Surrogate-model predictions for real and hypothetical materials (not first-principles results)

At the ML-r2SCAN+rVV10 level, Al0.52Hf0.33Nb0.15O1.815 glass (remark: a learned potential made the glass) shows an energy of formation of -3.33 eV per atom.